Values estimated by a neural network for possibly hypothetical materials (not calculations)

ML-DFT-r2SCAN run on Ga2AsS4 [P4/nnc, no. 126] finished: D_calc = 3.59 g/cm³
ML-DFT-r2SCAN run on Ti5MnPd4 [P4/mmm, no. 123] finished: D_calc = 7.88 g/cm³